Machine-learning estimates for possibly hypothetical materials (not first-principles results):

Ca1 Ir2 Sb2 (C2/m) | ML-DFT-r2SCAN | DOS at E_F: 0.312 per eV per atom
cubic Cu(100)/rhombohedral Ni3Se2(11-20) stack | ML-r2SCAN+rVV10 | shortest film–substrate distance: 2.33 Å
CuNb2PS10 (C2/c) | ML-r2SCAN+rVV10 | estimated hydrostatic deformation potential of the gap (dE_g/dlnV): 1.11 eV
SrAgHoTe3 (P21/m) | ML-r2SCAN+rVV10 shifted to the HSE06 gap | optical birefringence at 589 nm: 0.152